Estimates for ideal, clean interfaces

surrogate r2SCAN+rVV10 predicts that Cmcm ZrSi2(010) on Pm-3m TiRe(100) has an interfacial work of separation of 6.07 J/m2.
surrogate r2SCAN+rVV10 predicts that D03-ordered Fe₃Al(100)/B2 SmRh(100) has an interfacial work of separation of 4.25 J/m2.
surrogate r2SCAN+rVV10 predicts that SnSe(100) [Pnma]/trigonal CaZn₂As₂(0001) has an interfacial work of separation of 0.52 J/m2.
surrogate r2SCAN+rVV10 predicts that I4/mmm Hf3Te2(001) on P4/mbm RbAlF4(100) (remark: this method failed a lab check: work of separation) has an interfacial work of separation of 0.25 J/m2.
surrogate r2SCAN+rVV10 gives hexagonal WSe₂(0001)/cubic BeS(111)B an interfacial work of separation of 0.51 J/m2.
surrogate r2SCAN+rVV10 gives Fd-3m LaNi2(110) on P42/mmc PtS(101) (remark: this method failed a lab check: work of separation) an interfacial work of separation of 2.89 J/m2.
surrogate r2SCAN+rVV10 gives cubic PtSn₂(111)/hexagonal Si₃N₄(112̄0) (remark: this method failed a lab check: work of separation) an interfacial work of separation of 1.57 J/m2.
surrogate r2SCAN+rVV10 predicts that rhombohedral BaSnF₆(112̄0)/cubic Cs₂SnCl₆(111) has an interfacial work of separation of 0.29 J/m2.
surrogate r2SCAN+rVV10 gives Ir(001) on Ta-ended Ta2N(10−11) (ε-Fe2N structure) (remark: this method has passed no lab check, and failed one on pairs that react) an interfacial work of separation of 6.15 J/m2.
surrogate r2SCAN+rVV10 predicts that cubic LuMg(100)/rhombohedral Ti₂O₃(0001) has an interfacial work of separation of 2.52 J/m2.
surrogate r2SCAN+rVV10 predicts that Fd-3m YNi2(110) on P3121 AlAsO4(10-12) (remark: this method failed a lab check: work of separation) has an interfacial work of separation of 3.42 J/m2.
surrogate r2SCAN+rVV10 gives C2/m Pt3Si(110) on Cmc21 Si2N2O(100) (remark: this method failed a lab check: work of separation) an interfacial work of separation of 2.58 J/m2.
surrogate r2SCAN+rVV10 gives MgCu2-type YNi₂(111)/cubic LuRh₂(111) an interfacial work of separation of 4.83 J/m2.
surrogate r2SCAN+rVV10 gives P42/mnm Ti2N(110) on P63/mmc Lu(10-11) an interfacial work of separation of 3.45 J/m2.
surrogate r2SCAN+rVV10 gives orthorhombic Hf₃AlN(010)/orthorhombic KO(110) (remark: this method failed a lab check: work of separation) an interfacial work of separation of 1.94 J/m2.
surrogate r2SCAN+rVV10 gives orthorhombic ZnSb(010)/hexagonal KSnAs(101̄0) an interfacial work of separation of 0.55 J/m2.
surrogate r2SCAN+rVV10 predicts that columbite-type CaNb₂O₆(100)/cubic AlP(110) has an interfacial work of separation of 0.47 J/m2.
surrogate r2SCAN+rVV10 gives tetragonal ScVO₄(101)/cubic SrF₂(111) an interfacial work of separation of 0.95 J/m2.
surrogate r2SCAN+rVV10 predicts that cubic Laves phase NdMg₂(111)/cubic Rb₂S(111) (remark: this method failed a lab check: work of separation) has an interfacial work of separation of 0.5 J/m2.
surrogate r2SCAN+rVV10 predicts that α-Co₂Si(100)/monoclinic HfS₃(001) (remark: this method failed a lab check: work of separation) has an interfacial work of separation of 2.04 J/m2.
surrogate r2SCAN+rVV10 predicts that tetragonal Nb₅Ge₃(211)/body-centered cubic Li(110) has an interfacial work of separation of 2.03 J/m2.
surrogate r2SCAN+rVV10 gives Fm-3m Au(100) on Pm-3m ZrRu(111) an interfacial work of separation of 3.34 J/m2.
surrogate r2SCAN+rVV10 predicts that a film of Zn(0001) on LaAlO₃(112̄0) (remark: this method failed a lab check: a work of adhesion's change between two substrates) has an interfacial work of separation of 0.79 J/m2.
surrogate r2SCAN+rVV10 predicts that bct In(001)/orthorhombic Bi₂TeO₆(010) (remark: this method failed a lab check: work of separation) has an interfacial work of separation of 1.5 J/m2.